Surrogate-model predictions

{"formula": "corundum (Al2O3)", "case": "C_O-Sc_Al pair", "xc": "ML-HSE06", "remark": "shallow levels aren't counted", "transition level above valence band (0/-1) [eV]": 3.77}
{"formula": "monoclinic HfO2", "sg": "P21/c", "case": "As substituting for O paired with an extra, interstitial Fe atom", "xc": "ML-estimated HSE06", "remark": "shallow levels aren't counted", "location of ε(+3/+2) above the valence band edge [eV]": 1.97}
{"formula": "4H-SiC", "case": "complex of manganese replacing a carbon atom and a Zn_Si substitution", "xc": "estimated HSE06", "remark": "shallow levels aren't counted", "transition level above valence band (-1/-2) [eV]": 2.82}
{"formula": "α-quartz SiO2", "case": "O vacancy and Ca occupying one Si site side by side", "xc": "estimated HSE06", "remark": "shallow levels aren't counted", "(-1/-2) level measured from the valence band maximum [eV]": 5.29}